{"formula": "La2BaSe4", "sg": "Pnma", "case": "(101) facet, from the bulk band edges", "xc": "ML-HSE", "ionization potential [eV]": 6.0}
{"formula": "Sr2Ca4OF10", "sg": "P21", "case": "(100) surface, from the bulk band edges", "xc": "ML-HSE", "ionization potential [eV]": 6.5}
{"formula": "V8InY7O32", "sg": "I-4", "case": "(100) facet, from the bulk band edges", "xc": "ML-r2SCAN+rVV10", "ionization potential [eV]": 7.8}
{"formula": "Li2SiO3", "sg": "Cmc21", "case": "(100) surface, from the bulk band edges", "xc": "ML-HSE", "ionization potential [eV]": 7.1}
{"formula": "güggenite (MgCu2O3)", "case": "(001) facet, from the bulk band edges", "xc": "ML-r²SCAN", "ionization potential [eV]": 3.6}
{"formula": "ScYSr3S6", "sg": "R-3c", "case": "(01-12) facet, from the bulk band edges", "xc": "ML-r2SCAN+rVV10", "ionization potential [eV]": 4.1}
{"formula": "CPO2NF2", "sg": "I-4", "case": "(103) facet, from the bulk band edges", "xc": "ML-r²SCAN", "ionization potential [eV]": 9.1}
{"formula": "ordered Zn0.5Mg0.5Te", "sg": "Pmn21", "case": "(110) facet, from the bulk band edges", "xc": "ML-HSE", "ionization potential [eV]": 6.0}
{"formula": "CoYGeO5", "sg": "Pbam", "case": "(211) facet, from the bulk band edges", "xc": "ML-r²SCAN", "ionization potential [eV]": 6.4}
{"formula": "Ga2SiO", "sg": "I-42d", "case": "(101) surface, from the bulk band edges", "xc": "ML-HSE", "ionization potential [eV]": 5.0}
{"formula": "Ti6Th2PuBa3O21", "sg": "C2221", "case": "(130) facet, from the bulk band edges", "xc": "ML-HSE", "ionization potential [eV]": 6.3}
{"formula": "NbRbO3", "sg": "P63/mmc", "case": "(10-10) facet, from the bulk band edges", "xc": "ML-HSE", "ionization potential [eV]": 5.5}
{"formula": "Pb19SnO20", "sg": "P4", "case": "(001) surface, from the bulk band edges", "xc": "ML-HSE", "ionization potential [eV]": 4.7}
{"formula": "inverse spinel Ga2NiO4", "sg": "Imma", "case": "(011) facet, from the bulk band edges", "xc": "ML-r2SCAN+U", "ionization potential [eV]": 5.2}
{"formula": "Cs2Bi2Sb4Se9S", "sg": "P2", "case": "(101) surface, from the bulk band edges", "xc": "ML-r2SCAN+rVV10", "ionization potential [eV]": 5.1}
{"formula": "M'-type TaYbO4", "case": "(111) facet, from the bulk band edges", "xc": "ML-HSE", "ionization potential [eV]": 8.5}
{"formula": "WFe2O5", "sg": "P21/c", "case": "(010) facet, from the bulk band edges", "xc": "ML-r2SCAN+rVV10", "ionization potential [eV]": 5.1}
{"formula": "Al6Pb4O13", "sg": "I-43m", "case": "(110) facet, from the bulk band edges", "xc": "ML-HSE", "ionization potential [eV]": 6.7}
{"formula": "GeAs2O6", "sg": "P21/c", "case": "(111) facet, from the bulk band edges", "xc": "ML-HSE", "ionization potential [eV]": 8.7}
{"formula": "Sr7GeAs2I4F6", "sg": "Pm-3m", "case": "(210) facet, from the bulk band edges", "xc": "ML-HSE", "ionization potential [eV]": 3.9}
{"formula": "Sr3(CO3)Cl4", "sg": "Pnma", "case": "(001) surface, from the bulk band edges", "xc": "ML-HSE", "ionization potential [eV]": 7.4}
{"formula": "WNiSr2O6", "sg": "I4/m", "case": "(101) facet, from the bulk band edges", "xc": "ML-r2SCAN+U", "ionization potential [eV]": 5.0}
{"formula": "NaH2PO3", "sg": "Pna21", "case": "(100) facet, from the bulk band edges", "xc": "ML-HSE", "ionization potential [eV]": 7.9}
{"formula": "YCs3Te3", "sg": "C2/m", "case": "(100) facet, from the bulk band edges", "xc": "ML-HSE", "ionization potential [eV]": 3.9}